Properties predicted by machine learning for materials that may not exist (not first-principles results).

Compound	Space group	Theory	Maximum phonon gap width Δω_max [cm⁻¹]
N3O9Sc	Fdd2	ML-r²SCAN	362